Machine-learning estimates, not calculations

Pm-3m HoMg(100) on Pm-3m LaZn(100) was studied in ML-predicted r2SCAN+rVV10, where its ideal work of separation (W_sep) equals 2.46 J m-2.

C2 Ni5Ge3(110) on Pnma NiGe(001) was studied in ML-predicted r2SCAN+rVV10, where its ideal work of separation (W_sep) equals 3.15 J m-2.

TiAl(101) on ZrSiO4(100) (zircon structure) was studied in ML-predicted r2SCAN+rVV10 (remark: this method failed a lab check: a work of adhesion's change between two substrates), where its separation work equals 1.34 J m-2.

Within ML-predicted r2SCAN+rVV10, R-3m KPrO2(10-14) on P42/nmc HfO2(100) is found to have an ideal work of separation (W_sep) of 1.57 J m-2.